Approximate values from a learned model for known or invented materials (not calculations).

When Ta₃TlV₇O₇ (I4/mmm, No. 139) is calculated with an ML model of a sum over the Fermi surface (r²SCAN on LDA's structure, without spin-orbit coupling), the mean plasma frequency is 2.79 eV.